Estimates, from a fitted model

For each compound: ML-estimated room-temperature thermal conductivity [W/(cm K)]; ML-estimated energy of formation [eV/atom]; ML-estimated θ_D [K]; ML-estimated bulk modulus [gigapascals]
cubic CsTi₀.₅₄W₁.₄₆O₆ (Fd3̄m): 0.012 -2.49 310 80
SiSnTe3: 0.013 -0.23 150 26
Mg₂Ge₀.₁₆Si₀.₈₄: 0.043 -0.25 560 55
ordered Ge₀.₅Sn₀.₅Se: 0.010 -0.38 200 37
Li₂PtSO₆: 0.039 -1.61 390 67
Cu₃NbS₃.₅₈Se₀.₄₂: 0.029 -0.70 290 45
I-42d H6AsClO4: 0.011 -0.99 280 17
ScAs₀.₂₅P₀.₇₅: 0.15 -1.63 470 90
CsRh2P2: 0.14 -0.83 260 55
Lu₂Zr₃GeO₁₁: 0.019 -3.52 500 190
Rb₃RhCl₆: 0.0071 -1.71 170 17
orthorhombic Ga₂Te (Fddd): 0.12 -0.27 210 38
Ba(CsO)₂: 0.010 -1.88 150 28
V2As0.4S0.6C: 0.17 -0.71 570 190
Al4Pm2Te9: 0.009 -0.97 200 33
PbSI₀.₀₄O₃.₉₆: 0.014 -1.57 260 55
Zr₅Al₁.₄₈Si₁.₅₂: 0.11 -0.73 390 120
Zr3SnO8: 0.051 -3.34 530 190
AuF0.15Cl0.85O: 0.027 -0.25 180 52
CsRbS: 0.0075 -1.27 140 17
Na0.75K0.25MnGe2O6: 0.031 -2.02 450 90
Mn0.96Cu0.04Si2: 0.11 -0.26 720 150
CoFSrBiS₃: 0.009 -1.43 240 48
Ba₂MnO₄: 0.017 -2.68 340 90